Estimated by a model fitted to DFT

When the P63/mmc Ti2AlC(0001)/P4/mmm Sr2Nb5O9(001) interface is calculated with estimated r2SCAN+rVV10, the work of separation W_sep is 2.51 J m⁻².

We ran estimated r2SCAN+rVV10 on the Cmcm YGe3(010)/Pnma BiCuS2(001) interface (remark: this method failed a lab check: work of separation) and found that its work of separation W_sep is 1.91 J m⁻².

We ran estimated r2SCAN+rVV10 on the P212121 KAs(001)/P4/nmm PbClF(001) interface and found that its work of separation W_sep is 0.31 J m⁻².

We ran estimated r2SCAN+rVV10 on Mg(0001) on NiSi2(111) (fluorite structure) (remark: this method has passed no lab check, and failed one on pairs that react) and found that its work of separation W_sep is 1.72 J m⁻².

When P6/mmm ScB2(0001) on Fm-3m Al(110) is calculated with estimated r2SCAN+rVV10, the work of separation W_sep is 3.57 J m⁻².

When the Fm-3m Ni(110)/P2/c ScTaO4(010) interface is calculated with estimated r2SCAN+rVV10 (remark: this method failed a lab check: work of separation), the work of separation W_sep is 1.45 J m⁻².

When the P4/mbm Hf3Si2(110)/Imm2 Cu2SnTe3(010) interface is calculated with estimated r2SCAN+rVV10, the work of separation W_sep is 2.57 J m⁻².

We ran estimated r2SCAN+rVV10 on P-3m1 Ta2C(10-10) on I4/m Ti5Te4(110) and found that its work of separation W_sep is 2.14 J m⁻².

When Ca(111) bonded to Ti-terminated Ti2AlN(0001) is calculated with estimated r2SCAN+rVV10 (remark: this method has passed no lab check, and failed one on pairs that react), the work of separation W_sep is 2.41 J m⁻².

We ran estimated r2SCAN+rVV10 on the Pm-3m TlBr(110)/F-43m ThNiSn(110) interface and found that its work of separation W_sep is 1.28 J m⁻².

When the Pnma SrRuO3(010)/Fdd2 Au2O3(010) interface is calculated with estimated r2SCAN+rVV10 (remark: this method failed a lab check: work of separation), the work of separation W_sep is 1.88 J m⁻².

We ran estimated r2SCAN+rVV10 on the P63/mcm Hf5Ge3(10-11)/P-4m2 InGaP2(112) [zincblende (110)] interface (remark: this method failed a lab check: work of separation) and found that its work of separation W_sep is 2.2 J m⁻².

When the P-3m1 SiTe2(0001)/Fm-3m Cs2TeBr6(111) interface is calculated with estimated r2SCAN+rVV10 (remark: this method failed a lab check: work of separation), the work of separation W_sep is 0.22 J m⁻².

When Fm-3m Co2MnSi(110) on P63/mmc Zr3Al3C5(0001) is calculated with estimated r2SCAN+rVV10, the work of separation W_sep is 3.07 J m⁻².

When the P63/mcm Sc5Ge3(0001)/P6322 Ni3N(0001) interface is calculated with estimated r2SCAN+rVV10, the work of separation W_sep is 3.95 J m⁻².

When the P213 PtAl(110)/Pbcn V2C(010) interface is calculated with estimated r2SCAN+rVV10, the work of separation W_sep is 3.73 J m⁻².

We ran estimated r2SCAN+rVV10 on Cmc21 ZrGeTe4(010) on Pnma CaSnO3(001) and found that its work of separation W_sep is 0.35 J m⁻².

When the Pnma SrY2O4(001)/Pm-3m Ca3SnO(110) interface is calculated with estimated r2SCAN+rVV10, the work of separation W_sep is 0.97 J m⁻².

When P-6m2 WN(10-10) on P63/mmc Ti3AlC2(0001) is calculated with estimated r2SCAN+rVV10, the work of separation W_sep is 4.6 J m⁻².

When the Fm-3m TaN(100)/C2/m NbAs2(001) interface is calculated with estimated r2SCAN+rVV10, the work of separation W_sep is 2.98 J m⁻².

When the P-62m TaN(10-11)/Pm-3m TaIr3(110) interface is calculated with estimated r2SCAN+rVV10, the work of separation W_sep is 4.16 J m⁻².

When the P63/mmc WB2(0001)/Pnma Sb2S3(100) interface is calculated with estimated r2SCAN+rVV10 (remark: this method failed a lab check: work of separation), the work of separation W_sep is 2.76 J m⁻².

When the I4/mmm TiAl3(112)/I4/mcm Mo5Si3(101) interface is calculated with estimated r2SCAN+rVV10, the work of separation W_sep is 3.78 J m⁻².

When the Fm-3m Ag(100)/Fm-3m ZrC(100) interface is calculated with estimated r2SCAN+rVV10, the work of separation W_sep is 1.68 J m⁻².